Values estimated by a neural network (not simulated directly)

Calculations on the bismuth molybdenum vanadium oxide Bi2MoV2O8 (P-1) with ML-r2SCAN+U yield an estimated smallest direct gap of 0.7 eV. With ML-r2SCANh, we obtain for Sc3As2O2F11 (C2/c) an estimated smallest direct gap of 5.8 eV. Calculations on FrPaH2Cl8 (P-1) with ML-HSE yield an estimated smallest direct gap of 4.2 eV. With ML-HSE, we obtain for the cesium lutetium zinc selenide CsLuZnSe3 (Cmcm) an estimated smallest direct gap of 3.1 eV. With ML-r²SCAN, we obtain for the calcium yttrium aluminum nitride Ca6YAl3N8 (P-1) an estimated smallest direct gap of 2.8 eV. With ML-HSE, we obtain for C37Mg28O4 (I-4) an estimated smallest direct gap of 2.0 eV. With ML-HSE, we obtain for BaSnIr2O6 (C2/m) an estimated smallest direct gap of 3.3 eV. Calculations on Rb2Mn2TeSe3O16 (I-4) with ML-HSE yield an estimated smallest direct gap of 3.3 eV. Calculations on Cs2NaYV2O8 (P-1) with ML-HSE yield an estimated smallest direct gap of 5.1 eV. With ML-r2SCAN+rVV10, we obtain for K2CuI2F2 (I-42m) an estimated smallest direct gap of 0.8 eV. With ML-HSE, we obtain for C28H32Cl2PF8O2 (P-1) an estimated smallest direct gap of 3.0 eV. With ML-r²SCAN, we obtain for the rubidium beryllium fluoride Rb2BeF4 (Pnma) an estimated smallest direct gap of 8.0 eV. With ML-HSE06+D3, we obtain for MgIn2Se4 (I-4) an estimated smallest direct gap of 2.4 eV. With ML-r2SCAN+rVV10, we obtain for LiBa2AgAs2 (P-6m2) an estimated smallest direct gap of 0.8 eV. With ML-r2SCAN+U, we obtain for Mg2CrSbO6 (P21/m) an estimated smallest direct gap of 2.4 eV. Calculations on Na2Co3Si4O12 (P-1) with ML-r2SCAN+U yield an estimated smallest direct gap of 3.5 eV. Calculations on MgAl2HfN4 (Pc) with ML-r²SCAN yield an estimated smallest direct gap of 4.2 eV. With ML-r2SCAN+U, we obtain for the sodium copper oxide NaCu2O4 (P2/m) an estimated smallest direct gap of 0.8 eV. Calculations on La2TiMnSn2O10 (P2/m) with ML-HSE yield an estimated smallest direct gap of 2.9 eV. Calculations on Sr2SiF6 (I4/m) with ML-r2SCAN+U yield an estimated smallest direct gap of 4.7 eV. Calculations on K4MnCl6 (R-3c) with ML-r2SCAN+rVV10 yield an estimated smallest direct gap of 4.4 eV. Calculations on the potassium protactinium sulfide K4Pa2S11 (Pca21) with ML-HSE yield an estimated smallest direct gap of 2.4 eV. With ML-HSE, we obtain for K4HfTi7Ga4O24 (P312) an estimated smallest direct gap of 5.0 eV. With ML-r2SCAN+rVV10, we obtain for the rubidium thallium gallium oxide RbTl2GaO3 (P21/m) an estimated smallest direct gap of 2.0 eV. With ML-r2SCAN+rVV10, we obtain for the lithium tin oxide Li3SnO6 (R-3) an estimated smallest direct gap of 0.9 eV. Calculations on the silver magnesium rhodium chloride AgMgRhCl6 (P-31c) with ML-r²SCAN yield an estimated smallest direct gap of 1.8 eV. With ML-r2SCAN+rVV10, we obtain for CHF2KO4S2 (P21/c) an estimated smallest direct gap of 5.5 eV. Calculations on the cesium thallium cadmium chloride Cs2Tl2CdCl6 (C2/m) with ML-r2SCAN+rVV10 yield an estimated smallest direct gap of 3.8 eV. With ML-HSE, we obtain for Ge11H9N3O2 (P21) an estimated smallest direct gap of 2.6 eV. Calculations on Cs2SrGaCl6 (R-3) with ML-HSE yield an estimated smallest direct gap of 3.3 eV. With ML-HSE, we obtain for RbSO3F (P212121) an estimated smallest direct gap of 7.5 eV. With ML-HSE, we obtain for Cd3Mo2C4O14 (Cc) an estimated smallest direct gap of 2.9 eV.